Machine-learning estimates, not calculations

compound	theory	work of separation [J/m²]
hexagonal SrCuAs(11-20)/cubic PbSe(111) interface	estimated r²SCAN+rVV10	1.1
tetragonal HfH2(101)/hexagonal Ti3Al(0001) interface	estimated r²SCAN+rVV10	3.4